A fitted model's guesses for possibly hypothetical materials

crystal, symmetry, system, functional, lattice thermal diffusivity [mm²/s]
Hf2In2O7, P-3m1, temp. 300 K, ML-r2SCAN, 1.18
Nb2LuYO8, I-4m2, temp. 300 K, ML-r2SCAN, 1.61